Task: estimate the ML-r2SCAN+rVV10 result for gallium antimonide (100)/RbHgF3 (100) (remark: this method failed a lab check).
Answer: ideal work of separation 2.00 J/m²

Q: What does ML-r2SCAN+rVV10 give for P-421c Pd4S(100) on I4/mmm BaO2(110) (remark: this method failed a lab check)?
A: The ideal work of separation is 1.27 J/m².

Task: estimate the ML-r2SCAN+rVV10 result for thallium antimony telluride (0001)/trigonal lanthanum oxide (0001) (remark: this method failed a lab check).
Answer: ideal work of separation 0.32 J/m²

Task: estimate the ML-r2SCAN+rVV10 result for Pnnm FeSe2(010) on P63/mmc Na3P(0001) (remark: this method failed a lab check).
Answer: ideal work of separation 0.70 J/m²

Task: estimate the ML-r2SCAN+rVV10 result for Fm-3m KI(110) on Cmc21 K2S3(110) (remark: this method failed a lab check).
Answer: ideal work of separation 0.27 J/m²

Task: estimate the ML-r2SCAN+rVV10 result for hexagonal cobalt (10-10)/silver aluminum selenide (110) (remark: this method failed a lab check).
Answer: ideal work of separation 1.77 J/m²

Task: estimate the ML-r2SCAN+rVV10 result for P21/c WO2(010) on Fd-3m Si(100), fit 3 (remark: this method failed a lab check).
Answer: ideal work of separation 2.04 J/m²

Q: What does ML-r2SCAN+rVV10 give for molybdenum diselenide (0001)/tantalum carbide (100) (remark: this method failed a lab check)?
A: The ideal work of separation is 0.66 J/m².

Q: What does ML-r2SCAN+rVV10 give for palladium monogermanide (011)/zinc germanium phosphide (100) (remark: this method failed a lab check)?
A: The ideal work of separation is 1.40 J/m².

Task: estimate the ML-r2SCAN+rVV10 result for Fm-3m Al(111) on Pnma ZrGe(001) (remark: this method failed a lab check).
Answer: ideal work of separation 2.06 J/m²

Task: estimate the ML-r2SCAN+rVV10 result for Ti2GaC (0001)/lead (111) (remark: this method failed a lab check).
Answer: ideal work of separation 2.82 J/m²

Q: What does ML-r2SCAN+rVV10 give for 1T'-MoTe2 (001)/rubidium chloride (100) (remark: this method failed a lab check)?
A: The ideal work of separation is 0.22 J/m².

Q: What does ML-r2SCAN+rVV10 give for tungsten monoboride (112)/CoSn (10-10) (remark: this method failed a lab check)?
A: The ideal work of separation is 3.15 J/m².

Task: estimate the ML-r2SCAN+rVV10 result for hafnium dihydride (112)/copper (100) (remark: this method failed a lab check).
Answer: ideal work of separation 2.67 J/m²

Q: What does ML-r2SCAN+rVV10 give for Nb5N6 (0001)/lanthanum oxybromide (001) (remark: this method failed a lab check)?
A: The ideal work of separation is 0.63 J/m².

Q: What does ML-r2SCAN+rVV10 give for Pnma CaTiO3(100) on P-3m1 La2O2Se(0001) (remark: this method failed a lab check)?
A: The ideal work of separation is 1.24 J/m².

Q: What does ML-r2SCAN+rVV10 give for tetragonal yttrium disilicide (103)/silica (100) [I-42d] (remark: this method failed a lab check)?
A: The ideal work of separation is 1.83 J/m².

Task: estimate the ML-r2SCAN+rVV10 result for lanthanum zirconate (110)/strontium carbonate (001) (remark: this method failed a lab check).
Answer: ideal work of separation 0.84 J/m²

Task: estimate the ML-r2SCAN+rVV10 result for Ba3In2O6 (001)/germanium (100), lattice match 2 (remark: this method failed a lab check).
Answer: ideal work of separation 1.13 J/m²

Q: What does ML-r2SCAN+rVV10 give for zinc aluminate (100)/tetragonal zirconia (001) (remark: this method failed a lab check)?
A: The ideal work of separation is 2.84 J/m².

Q: What does ML-r2SCAN+rVV10 give for gallium antimonide (110)/potassium iodide (100), lattice match 2 (remark: this method failed a lab check)?
A: The ideal work of separation is 0.15 J/m².

Task: estimate the ML-r2SCAN+rVV10 result for Fdd2 Y3Ge5(010) on Fd-3m Gd2Sn2O7(110) (remark: this method failed a lab check).
Answer: ideal work of separation 1.64 J/m²

Task: estimate the ML-r2SCAN+rVV10 result for MgB9N (0001)/aluminum nitride (11-20) (remark: this method failed a lab check).
Answer: ideal work of separation 2.28 J/m²

Q: What does ML-r2SCAN+rVV10 give for BaZrN2 (001)/copper cadmium germanium sulfide (110) (remark: this method failed a lab check)?
A: The ideal work of separation is 0.83 J/m².